A machine-learned model estimated all of the following values to approximate the stated functional; they are not calculations or measurements. Some random noise has been added.

The E_bind (positive = bound) for neutral defects for a Cu_i-Cu_i pair in Ge, according to ML-predicted HSE06, is 0.5 eV.
ML-predicted HSE06 | W on Ge's site next to interstitial Au in zinc-blende SiGe (F-43m, an ordered alloy) | binding energy E_b (neutral pair from neutral constituents, positive = bound) | about 1.4 eV
In the case of Sc_i–Pd_i in silicon-I, the binding energy for neutral pair from neutral constituents (isolated defects minus complex) from ML-predicted HSE06 is 1.0 eV.
Property: binding energy of the complex (positive means attraction) for neutral pair from neutral constituents; system: the Mo-N pair (Mo_{Si}–N_{i}) in Si; ML-predicted HSE06 value: about 2.43 eV.
With exchange and correlation described by ML-predicted HSE06, the interstitial binding energy (relative to the existing neutral cluster and a distant neutral interstitial, positive if bound) for silicon (Si) containing a single vanadium interstitial attached to a complex of one vacancy and one As on adjoining lattice sites is about 2.9 eV.
Note on a pair made of substitutional zinc and a vanadium interstitial defect in α-Ge: association energy (energy cost of separating the pair) for neutral defects with ML-predicted HSE06 is about 1.8 eV.
If ML-predicted HSE06 is used for a monovacancy with one S and one Zn substituted in its first shell in diamond cubic Si (Fd3̄m, #227), the resulting overall cluster binding energy (all species neutral, positive when more stable than the fully separated parts) is 4.62 eV.
The entry for a monovacancy with two P substituted in its first shell in germanium with an extra Nb atom between lattice sites attached records the ML-predicted HSE06 neutral-interstitial binding energy as about 3.25 eV.
